{"compound": "Hf4Zr3N (110) surface", "space_group": "No. 1", "method": "ML-r2SCAN", "electron work function [eV]": 3.44}
{"compound": "ScZr3N4 (100) surface", "space_group": "No. 221", "method": "ML-r2SCAN", "surface energy per unit area [J/m²]": 1.58}